# Surrogate-model predictions for possibly hypothetical materials (not first-principles results)

Within ML-r2SCAN+rVV10, a-(ZrO2)0.845(MgO)0.124(P2O5)0.031 (remark: a learned potential made the glass) is found to have a formation energy of -3.5 eV atom⁻¹.

LiFeRhSn [F-43m] was studied in ML-r²SCAN, where its Drude plasma energy ħΩ_p equals 5.1 eV.

Si3Fe on amorphous ZrO2 was studied in ML-r²SCAN (remark: a learned potential made the glass), where its work of adhesion W_ad for rigid separation equals 1.6 J/m².

Interstitial Ag in AgBSe2 [I-42d] was studied in ML-HSE06 (remark: further charges may be stable), where its (+/0) defect level above the top of the valence band equals 2.2 eV.

Within ML-r²SCAN, Na3SeF [Pm-3m] is found to have an ε_∞ (r2SCAN) of 3.2.

The S–Si antisite pair in Si5S4 [C2/m] (charge: 0) was studied in ML-r²SCAN, where its total energy change on exchanging the positions of two nearby atoms equals 2.9 eV.

Sr vacancy migration in SrZn3 [C2/m] (path: the easiest) was studied in ML-r2SCAN on a learned potential's paths, where its diffusion barrier equals 0.8 eV.

the RbNdSe2(10-14) [R-3m]/Sr2ZnN2(001) [I4/mmm] heterojunction was studied in ML-r2SCAN+rVV10 with HSE06 band edges (remark: 4f levels left out), where its valence band offset (RbNdSe2 relative to Sr2ZnN2) equals -0.8 eV.